Output of a DFT surrogate for materials that may not exist (not calculations):

- film of cerium(001) on ilmenite-type magnesium titanate (0001): ML-r²SCAN+rVV10 with HSE06 band edges Schottky barrier height for electrons 0.5 eV
- film of magnesium(0001) on wurtzite-type zinc oxide (10−10): ML-r²SCAN+rVV10 with HSE06 band edges Schottky barrier height for electrons -0.4 eV
- Zn(0001) on C(110) (diamond structure): ML-r²SCAN+rVV10 with HSE06 band edges Schottky barrier height for electrons 4.0 eV
- film of CuAu(101) on Sr-terminated orthorhombic perovskite-type strontium zirconate (010): ML-r²SCAN+rVV10 with HSE06 band edges Schottky barrier height for electrons 2.5 eV
- Pt3Sn(111) on HfO2(111) (baddeleyite structure): ML-r²SCAN+rVV10 with HSE06 band edges Schottky barrier height for electrons 2.3 eV
- Sn(100) on YAlO3(010) (orthorhombic perovskite structure): ML-r²SCAN+rVV10 with HSE06 band edges Schottky barrier height for electrons 3.8 eV
- film of vanadium(110) on orthorhombic perovskite-type lanthanum gallate (100): ML-r²SCAN+rVV10 with HSE06 band edges Schottky barrier height for electrons 1.3 eV
- film of gallium(010) on Sr-terminated orthorhombic perovskite-type strontium zirconate (010): ML-r²SCAN+rVV10 with HSE06 band edges Schottky barrier height for electrons 1.5 eV
- Cu(001) on KMgF3(110) (cubic perovskite structure): ML-r²SCAN+rVV10 with HSE06 band edges Schottky barrier height for electrons 3.3 eV
- Cu(001) on SrO(001) (rock salt structure): ML-r²SCAN+rVV10 with HSE06 band edges Schottky barrier height for electrons 2.2 eV
- film of iridium(111) on boron nitride (110) (zinc blende type): ML-r²SCAN+rVV10 with HSE06 band edges Schottky barrier height for electrons 3.3 eV
- film of silver(111) on orthorhombic perovskite-type calcium titanate (001): ML-r²SCAN+rVV10 with HSE06 band edges Schottky barrier height for electrons 0.4 eV
- film of platinum(001) on Ca-terminated orthorhombic perovskite-type calcium zirconate (010): ML-r²SCAN+rVV10 with HSE06 band edges Schottky barrier height for electrons 2.5 eV
- Os(0001) on AlPO4(10−12) (berlinite structure): ML-r²SCAN+rVV10 with HSE06 band edges Schottky barrier height for electrons 3.1 eV
- film of rhodium(001) on β-NaFeO2-type lithium gallate (100): ML-r²SCAN+rVV10 with HSE06 band edges Schottky barrier height for electrons 2.0 eV
- film of cobalt(0001) on rock salt-type potassium chloride (001): ML-r²SCAN+rVV10 with HSE06 band edges Schottky barrier height for electrons 2.8 eV